Surrogate-model predictions

ML-predicted r2SCAN+rVV10 predicts that tetragonal CuMnAs(100) on a cubic Pd(111) substrate has a W_sep of 3.68 J/m2.

ML-predicted r2SCAN+rVV10 predicts that orthorhombic VB(010) on a hexagonal MgMoN2(10-12) substrate (remark: this method failed a lab check: work of separation) has a W_sep of 5.09 J/m2.